ML-r2SCAN+U and HSE06 predicts that CsK2Mn6Tl3F24 [P4mm] has an electronic polarisability of 44.7 Å³ per formula unit.

ML-r²SCAN predicts that Mg3AlZn3CuRh8 [P1] has an ε_2 at 0.75 eV excluding the intraband (Drude) term of 38.0.